Estimated by a model fitted to DFT

With ML-HSE06, we obtain for the Br–Na complex (Br_O–Na_i) in monoclinic HfO2 a pairing energy for neutral pair from neutral constituents (positive = bound) of 0.87 eV.